Estimated by a model fitted to DFT

compound; functional; remark; work of separation W_sep [J/m2]
YSe (100) deposited on MgGeP2 (101); ML-r2SCAN+rVV10; this method failed a lab check: work of separation; 1
WSi2 (001) deposited on Nb3Au (100); ML-r2SCAN+rVV10; -; 4.2
Ag (100) deposited on SrF2 (110); ML-r2SCAN+rVV10; this method failed a lab check: work of separation; 0.5
KMgF3 (110) deposited on Ag2SO4 (011); ML-r2SCAN+rVV10; -; 0.9
ZnAl2S4 (111) deposited on La2O2S (0001); ML-r2SCAN+rVV10; -; 1.3
SrMg (110) deposited on Fe3Al2Si4 (010); ML-r2SCAN+rVV10; -; 2.2
monoclinic MoO2 (010) deposited on ZrIr3 (111); ML-r2SCAN+rVV10; -; 2.8
Pm-3m TmMg(110) on Pm-3m MgPd(110); ML-r2SCAN+rVV10; -; 2.5
Ni3Sn4 (100) deposited on RbTmO2 (0001); ML-r2SCAN+rVV10; this method failed a lab check: work of separation; 0.5
TaC (100) deposited on NiSb2 (101); ML-r2SCAN+rVV10; -; 1.2
Nb3S4 (10-10) deposited on SnO2 (110); ML-r2SCAN+rVV10; this method failed a lab check: work of separation; 1.6
CuInSe2 (110) deposited on KDyS2 (10-14); ML-r2SCAN+rVV10; -; 0.5
Ho (10-11) deposited on CoPt (001); ML-r2SCAN+rVV10; -; 4.4
Fm-3m CoSi2(110) on Fm-3m Pd(110); ML-r2SCAN+rVV10; -; 4.2
LaZn5 (0001) deposited on Ti2N (210); ML-r2SCAN+rVV10; -; 3
Fm-3m Au(110) on P63/mmc Pt2B(0001); ML-r2SCAN+rVV10; -; 2.9